Calculated results with some random noise added

Task: estimate the approximate HSE06 result for a substitutional Mg impurity at the Si site paired with a substitutional Sc impurity at the Si site in 4H-carborundum (P6_3mc).
Answer: binding energy (positive if they attract) (Mg_Si(-2) + Sc_Si(-1) → Mg_Si–Sc_Si(-3)) -0.66 eV